Formula & Symmetry & Case & Functional & Remark & Result \\
\hline
PdBi$_{2}$ contact to single-layer ZrS$_{2}$ & - & - & ML-r²SCAN+rVV10 with HSE06 band edges & this method failed a lab check & electron barrier height 0.3 eV \\
monoclinic C$_{14}$H$_{20}$N$_{2}$O$_{2}$ & No. 14 & point defect V$_{O}^{×}$, in the oxygen-rich limit & ML-r²SCAN & - & formation energy 3.2 eV \\
monoclinic Ca$_{2}$FeAlO$_{5}$ & No. 11 & - & ML-PBEsol+U & - & optical permittivity ε$_{opt}$ 4.5 \\
AuTe2Br & Cm & - & ML-r²SCAN+rVV10 & - & estimated VBM–CBM gap 0.0 eV \\
tetragonal Ba$_{9}$Al$_{14}$SiGe$_{15}$ & No. 137 & (100) surface & ML-RPBE & - & RPBE adsorption energy of N -0.8 eV \\
BiNbO4 & C2/c & Ni on Nb's site, in the growth that favours it most & ML-r²SCAN with HSE06 band edges & further charges may be stable & defect formation energy E^f for a mid-gap Fermi level 1.0 eV \\
tetragonal In$_{2}$SiNi$_{3}$Pd$_{4}$Pt$_{2}$ & No. 139 & - & ML-r²SCAN & - & shear elastic modulus 59 GPa \\
trigonal MgZn$_{2}$N$_{2}$ & No. 164 & (10$\bar{1}$1) surface, from the bulk band edges & ML-r²SCAN & - & IP 3.6 eV \\